KLuO2 (R-3m, rhombohedral); ML-r²SCAN; effective mass of electrons: 0.59 m_0
K2ZnCl4 (Pna21, orthorhombic); ML-r2SCAN+rVV10 (remark: without LO-TO splitting); ω_max(Γ): 314 cm-1
Ir2P on 3C-SiC(100); ML-r2SCAN with HSE06 band edges (remark: this method failed a lab check); electron Schottky barrier: 0.56 eV
ScRh3 on α-Ga2O3(0001); ML-r2SCAN with HSE06 band edges (remark: this method failed a lab check); electron Schottky barrier: 0.26 eV
CaPb2CuS4 (P2/m, monoclinic); ML-r2SCAN+rVV10; enthalpy of formation: -0.91 eV/atom
Y4ZnSi3 (Pmm2, orthorhombic); ML-r²SCAN; Drude plasma energy ħΩ_p: 2.91 eV
a-Sb0.07Te0.51Se0.42; ML-r2SCAN+rVV10 (remark: a learned potential made the glass); mass density (ρ): 5.30 g/cm3
amorphous As11Sn64Se25; ML-r2SCAN with HSE06's shift (remark: a learned potential made the glass; this method failed a lab check); predicted Tauc gap: 0.27 eV